Values estimated by a neural network (not first-principles results):

Calculations on V_Sr in cubic Sr₆SnO₈ (space group Fm3̄m) (in the growth that favours it most) with ML-r²SCAN with HSE06 band edges (remark: further charges may be stable) yield a midgap formation energy of 1.73 eV. Calculations on Sr_K in tetragonal KCaReO₅ (space group P4/nmm) (in the growth that favours it most) with ML-r²SCAN with HSE06 band edges (remark: further charges may be stable) yield a midgap formation energy of -0.87 eV. With ML-r²SCAN with HSE06 band edges, we obtain for Sb on Se's site in FeSe2 (space group Pnnm) (in the growth that favours it most) (remark: further charges may be stable) a midgap formation energy of 1.68 eV. With ML-r²SCAN with HSE06 band edges, we obtain for Mg_In in tetragonal InGaP₂ (space group P4̄m2) (in the growth that favours it most) (remark: further charges may be stable) a midgap formation energy of 0.27 eV. With ML-r²SCAN+rVV10 with HSE06 band edges, we obtain for N_Te in alpha-GaGeTe (in the growth that favours it most) (remark: further charges may be stable) a midgap formation energy of 1.71 eV. With ML-r²SCAN with HSE06 band edges, we obtain for v_O in triclinic LaGaV₂O₈ (space group P1̄) (in the growth that favours it most) (remark: further charges may be stable) a midgap formation energy of 0.65 eV. With ML-r²SCAN with HSE06 band edges, we obtain for N_O in trigonal BaSr₂O₃ (space group P3̄m1) (in the growth that favours it most) (remark: further charges may be stable) a midgap formation energy of 1.28 eV. With ML-r²SCAN with HSE06 band edges, we obtain for Oᵢ in rhombohedral Sr₃(AsO₄)₂ (space group R3̄m) (in the growth that favours it most) (remark: further charges may be stable) a midgap formation energy of 2.56 eV. With ML-r²SCAN with HSE06 band edges, we obtain for Ga vacancy in NaGaPo3Se11 (space group Pbcm) (in the growth that favours it most) (remark: further charges may be stable) a midgap formation energy of 0.89 eV. With ML-r²SCAN+rVV10 with HSE06 band edges, we obtain for interstitial H in Na2SnTe2S (space group Cmc21) (in the growth that favours it most) (remark: further charges may be stable) a midgap formation energy of 1.32 eV. With ML-r²SCAN+rVV10 with HSE06 band edges, we obtain for V_Rb in cubic Rb₃Sb (space group Fm3̄m) (in the growth that favours it most) (remark: further charges may be stable) a midgap formation energy of 0.07 eV. Calculations on V_Cu in monoclinic Cu₂HgGeTeS₃ (space group Cm) (in the growth that favours it most) with ML-r²SCAN with HSE06 band edges (remark: further charges may be stable) yield a midgap formation energy of 0.28 eV. With ML-r²SCAN+rVV10 with HSE06 band edges, we obtain for In_Ge in monoclinic Na₂HgGeTe₂S₂ (space group C2) (in the growth that favours it most) (remark: further charges may be stable) a midgap formation energy of 0.55 eV. Calculations on Si_Al in monoclinic Al₂Ge₂O₇ (space group C2/c) (in the growth that favours it most) with ML-r²SCAN with HSE06 band edges (remark: further charges may be stable) yield a midgap formation energy of 0.19 eV. With ML-r²SCAN with HSE06 band edges, we obtain for V_O in orthorhombic Ca₂HfO₄ (space group Pbam) (in the growth that favours it most) (remark: further charges may be stable) a midgap formation energy of -0.59 eV. Calculations on Ge_S in monoclinic NH₄La(SO₄)₂ (space group P2₁/m) with an ML model of the study of a defect (r²SCAN, against HSE06's band edges) (remark: further charges may be stable) yield an energy of formation of the defect with the Fermi energy at the gap centre, in the growth limit that favours it of 1.82 eV. With ML-r²SCAN with HSE06 band edges, we obtain for interstitial C in Be2C (space group Fm-3m) (in the growth that favours it most) (remark: further charges may be stable) a midgap formation energy of 6.82 eV. Calculations on interstitial Na in Sr3Ga3SbSi2O14 (space group P321) with an ML model of the study of a defect (r²SCAN, against HSE06's band edges, with one trapped carrier's self-interaction removed) (remark: further charges may be stable) yield an energy of formation of the defect with the Fermi energy at the gap centre, in the growth limit that favours it of 0.91 eV. With an ML model of the study of a defect (r²SCAN+rVV10, against HSE06's band edges), we obtain for La on Sr's site in SrHfP2 (space group I-42d) (remark: further charges may be stable) an energy of formation of the defect with the Fermi energy at the gap centre, in the growth limit that favours it of 0.30 eV. With ML-r²SCAN with HSE06 band edges, we obtain for Sn on In's site in Tl2In2SeS3 (space group Fmm2) (in the growth that favours it most) (remark: further charges may be stable) a midgap formation energy of 0.16 eV. Calculations on Scᵢ in rhombohedral Bi₃ScS₆ (space group R3̄) (in the growth that favours it most) with ML-r²SCAN with HSE06 band edges (remark: further charges may be stable) yield a midgap formation energy of 0.78 eV. With an ML model of the study of a defect (r²SCAN+rVV10, against HSE06's band edges, with one trapped carrier's self-interaction removed), we obtain for Mn_W in orthorhombic HgWO₄ (space group Pca2₁) (remark: further charges may be stable) an energy of formation of the defect with the Fermi energy at the gap centre, in the growth limit that favours it of 1.95 eV. Calculations on Znᵢ in rhombohedral SnGe₇Te₈ (space group R3m) with an ML model of the study of a defect (r²SCAN+rVV10, against HSE06's band edges) (remark: further charges may be stable) yield an energy of formation of the defect with the Fermi energy at the gap centre, in the growth limit that favours it of 2.29 eV. Calculations on Te_S in rhombohedral Cu₃TeS₃F (space group R3m) (in the growth that favours it most) with ML-r²SCAN with HSE06 band edges (remark: further charges may be stable) yield a midgap formation energy of 0.28 eV. Calculations on N_Se in orthorhombic Ag₃PSe₄ (space group Pmn2₁) (in the growth that favours it most) with ML-r²SCAN with HSE06 band edges (remark: further charges may be stable) yield a midgap formation energy of 2.29 eV. Calculations on Oᵢ in monoclinic HgGeO₃ (space group C2/c) (in the growth that favours it most) with ML-r²SCAN with HSE06 band edges (remark: further charges may be stable) yield a midgap formation energy of 2.67 eV. Calculations on Nb_Hf in cubic HfW₂O₈ (in the growth that favours it most) with ML-r²SCAN with HSE06 band edges (remark: further charges may be stable) yield a midgap formation energy of 0.65 eV. With ML-r²SCAN with HSE06 band edges, we obtain for Cr on H's site in C17H13N3O6 (space group P-1) (in the growth that favours it most) (remark: further charges may be stable) a midgap formation energy of 3.61 eV. With an ML model of the study of a defect (r²SCAN, against HSE06's band edges), we obtain for Liᵢ in monoclinic C₂H₁₄N₂O₆P₂ (space group P2₁/c) (remark: further charges may be stable) an energy of formation of the defect with the Fermi energy at the gap centre, in the growth limit that favours it of 1.26 eV. Calculations on Er substituting for Ag in AgMgGaSe$_3$ (space group No. 8) (under the most favorable growth conditions for the defect) with ML-r²SCAN+rVV10 with HSE06 band edges (remark: further charges may be stable) yield a midgap formation energy of 2.24 eV. With ML-r²SCAN+rVV10 with HSE06 band edges, we obtain for Inᵢ in cubic InSb (space group F4̄3m) (in the growth that favours it most) (remark: further charges may be stable) a midgap formation energy of 1.19 eV. Calculations on Cl on Se's site in BaSe2 (space group C2/c) (in the growth that favours it most) with ML-r²SCAN+rVV10 with HSE06 band edges (remark: further charges may be stable) yield a midgap formation energy of 0.88 eV.